formula, symmetry, method, result
Ga7 Ir2 Pd1, P4̄m2, ML-r²SCAN, resistivity times mean free path along best axis 12 ×10⁻¹⁶ Ω m²
Ba₅(AsO₄)₃F apatite, -, ML-r2SCAN+rVV10 shifted to the HSE06 gap, refractive index at 589 nm (along c) 1.7